# A fitted model's guesses for materials that may not exist (not simulated directly)

When an InGaO3 (10-12)/Zr3GeO8 (101) heterostructure is calculated with ML-r²SCAN+rVV10 with HSE06 band edges, the valence band offset (film relative to the substrate) is -0.26 eV.

When a Ca2V2O7 (001)/ZnCN2 (110) heterostructure is calculated with ML-r²SCAN+rVV10 with HSE06 band edges, the valence band offset (film relative to the substrate) is -1.52 eV.

When a CaF2 (111)/Ge (110) heterostructure, lattice match 2 is calculated with ML-r²SCAN+rVV10 with HSE06 band edges, the valence band offset (film relative to the substrate) is -5.92 eV.

We ran ML-r²SCAN+rVV10 with HSE06 band edges on a LiCl (100)/IrP3 (100) heterostructure and found that its valence band offset (film relative to the substrate) is -3.06 eV.

When a hexagonal MoTe2 (0001)/Na2Te (111) heterostructure is calculated with ML-r²SCAN+rVV10 with HSE06 band edges, the valence band offset (film relative to the substrate) is -0.29 eV.

When a Sm2O2Te (101)/ilmenite-type CaSnO3 (10-14) heterostructure, lattice match 2 is calculated with ML-r²SCAN+rVV10 with HSE06 band edges (remark: 4f levels left out), the valence band offset (film relative to the substrate) is 3.32 eV.

When a SrCl2 (111)/ScAlN2 (110) [wurtzite (10-10)] heterostructure is calculated with ML-r²SCAN+rVV10 with HSE06 band edges, the valence band offset (film relative to the substrate) is -2.25 eV.

We ran ML-r²SCAN+rVV10 with HSE06 band edges on a SnSe2 (0001)/MgSc2S4 (100) heterostructure and found that its valence band offset (film relative to the substrate) is 0.69 eV.

When a CrN (100)/Rb2CaH4 (001) heterostructure is calculated with ML-r²SCAN+rVV10 with HSE06 band edges, the valence band offset (film relative to the substrate) is 2.56 eV.

When a BaAgP (10-10)/RuTe2 (100) heterostructure is calculated with ML-r²SCAN+rVV10 with HSE06 band edges, the valence band offset (film relative to the substrate) is 1.04 eV.

When a Zn2SnO4 (101) [spinel (111)]/AlP (110) heterostructure is calculated with ML-r²SCAN+rVV10 with HSE06 band edges, the valence band offset (film relative to the substrate) is -1.46 eV.

We ran ML-r²SCAN+rVV10 with HSE06 band edges on a SnSe2 (0001)/cubic C (110) heterostructure and found that its valence band offset (film relative to the substrate) is 0.78 eV.